Estimated by a model fitted to DFT

We ran ML-predicted HSE06 hybrid DFT on the Fe_i-Ge_Al associate in theta-aluminum(III) oxide [#12] (remark: shallow levels aren't counted) and found that its (0/1+) charge transition level above the VBM is 4.95 eV.

When a defect pair of the vanadium interstitial and a N-for-O substitution in polar orthorhombic hafnium(IV) oxide [#29] is calculated with ML-predicted HSE06 hybrid DFT (remark: shallow levels aren't counted), the (0/1+) charge transition level above the VBM is 3.54 eV.

When Cd on Ga's site next to Si on N's site in wurtzite GaN [P63mc] is calculated with surrogate HSE06 hybrid DFT (remark: shallow levels aren't counted), the (0/2+) charge transition level above the VBM is 1.31 eV.